We used a machine-learned model to estimate what the named method would give for every value below; these are not calculations or measurements. Some random noise has been added.

For the work of separation for Ag(001)/Ta-ended ε-TaN-type TaN(0001) with a sheet density of 1.4e15 phosphorus atoms per cm² between film and substrate (remark: not checked against measurements), the surrogate r²SCAN value is 1.03 J/m².
Estimated segregation energy per atom (most stable interface position minus a position inside the semiconductor) for the In0.9P0.1O1.6/Si(100) interface with an extra iron atom between lattice sites (remark: an idealized interface; a learned potential made the glass) (surrogate r²SCAN): -0.4 eV.
The work of separation after relaxation that surrogate r²SCAN assigns to the Ca(111)/Al-ended Ti2AlC(0001) interface after the addition of magnesium at an areal density of 8.3 nm^-2 (remark: not checked against measurements) is about 1.28 J/m².
Here the binding energy of the added interstitial for the defect in Si made by adding silver at an interstitial site to a cluster of two Te substituted next to a vacancy (remark: all defects neutral) is given by surrogate HSE06 as 3.2 eV.
